crystal & space group & theory & reflectivity (550 nm) [%] \\
\hline
Nb4SnC2Te & P-6m2 & ML-DFT-r2SCAN & 51.2 \\
Co8Ni3 & C2/m & ML-DFT-r2SCAN & 63.2 \\
BaZn14Fe6Au5 & Pc & ML-DFT-r2SCAN & 60.5 \\
Ba2PdPt3In4 & P-4m2 & ML-DFT-r2SCAN & 60.1 \\
AuMo6Se6 & C2/m & ML-r²SCAN+rVV10 & 43.3 \\
SrMgNiGa & R3m & ML-DFT-r2SCAN & 54.1 \\
Mo5Pt4 & I4/mmm & ML-DFT-r2SCAN & 64.1 \\
Pd6Bi2As & P-62m & ML-DFT-r2SCAN & 58.7 \\
Sr2Pd6GaB & R-3m & ML-DFT-r2SCAN & 54.6 \\
MgPdGa5 & P4/mmm & ML-DFT-r2SCAN & 76.5 \\
Mn2NiSi & F-43m & ML-DFT-r2SCAN & 47.2 \\
Ta6Ir17S16 & Pm-3m & ML-DFT-r2SCAN & 44.6 \\
Ba2PdAg3Sb4 & P-4m2 & ML-DFT-r2SCAN & 36.7 \\
Pt12Zn3Ga & P4/mmm & ML-DFT-r2SCAN & 66.1 \\
Sr3Mn2RhO9 & P-3m1 & ML-r²SCAN+U & 26.7 \\
La4AsBiS2 & R3 & ML-DFT-r2SCAN & 29.5 \\
SrMg2Pd2 & I4/mmm & ML-DFT-r2SCAN & 64.3 \\
Sc7InSn2Sb2 & C2/m & ML-DFT-r2SCAN & 45.9 \\
Sc3Zn2 & P4/mmm & ML-DFT-r2SCAN & 47.1 \\
YTi3Ga2 & Cmmm & ML-DFT-r2SCAN & 53.3 \\
Ba2IrAgN & P4/mmm & ML-r²SCAN+rVV10 & 45.0 \\
SrMg6Zn2 & P4/mmm & ML-DFT-r2SCAN & 80.4 \\
Y3Ru2Pt & P4/mmm & ML-DFT-r2SCAN & 47.4 \\
Ni2ZnSb & Fm-3m & ML-DFT-r2SCAN & 52.2 \\